Predictions of a model fitted to DFT for possibly hypothetical materials (not first-principles results).

We ran an ML model of a dielectric-dependent hybrid with spin–orbit coupling on the BaₓSr₁₋ₓHfO₃ (x = 0.5)/SrZrO₃ interface, strained to Sr₀.₅Ca₀.₅ZrO₃ (001) (remark: this method failed a lab check) and found that its barrier height for electrons going from Ba₀.₅Sr₀.₅HfO₃ to SrZrO₃ is -0.11 eV.
When tetragonal Ti₄CN₂ (space group I4₁md, tetragonal) is calculated with ML-DFT (r2SCAN), the heat of formation is -1.50 eV per atom.
When Mg5Ag2Sb4 (space group I-4) is calculated with ML-DFT (r2SCAN), the orientation-averaged linear expansion coefficient α(300 K) is 14.3 ×10⁻⁶ K⁻¹.
We ran ML-r2SCAN+U and HSE06 on monoclinic TaZnBi₂₄O₄₁ (space group C2, monoclinic) and found that its high-frequency dielectric constant ε_∞ is 5.77.